Learned estimates of DFT results for materials that may not exist

ML-DFT (r2SCAN) gives VNb$_2$Si$_2$ [P4/mbm] an ω$_p$ of 2.97 eV.
ML-DFT (r2SCAN) gives Cr3Pd12Ag [P4/mmm] an ω$_p$ of 3.61 eV.
ML-DFT (r2SCAN) predicts that Hf$_6$CrBi$_2$ [P$\bar{6}$2m] has an ω$_p$ of 2.17 eV.
ML-DFT (r2SCAN) predicts that Co$_2$CrSb [I4/mmm] has an ω$_p$ of 2.85 eV.
ML-DFT (r2SCAN) gives Hf$_4$AlGe$_2$ [Cmcm] an ω$_p$ of 2.98 eV.
ML-DFT (r2SCAN) gives HfCoRuGa [F$\bar{4}$3m] an ω$_p$ of 1.44 eV.
ML-DFT (r2SCAN) predicts that Ca$_2$Au$_3$As$_2$ [R$\bar{3}$m] has an ω$_p$ of 3.32 eV.
ML-DFT (r2SCAN) gives Ti$_5$Re$_4$Hg$_3$ [P4/mmm] an ω$_p$ of 3.45 eV.
ML-DFT (r2SCAN) gives Hf$_2$N$_2$Rh$_2$ZnIn [P$\bar{4}$m2] an ω$_p$ of 4.04 eV.
ML-DFT (r2SCAN) gives SrLa$_2$MgCo [P4/mmm] an ω$_p$ of 2.94 eV.
ML-DFT (r2SCAN) predicts that V5Tc5Si6 [Amm2] has an ω$_p$ of 2.01 eV.
ML-DFT (r2SCAN) predicts that Zr$_4$Tl$_2$TeC$_2$S$_3$ [I$\bar{4}$m2] has an ω$_p$ of 2.60 eV.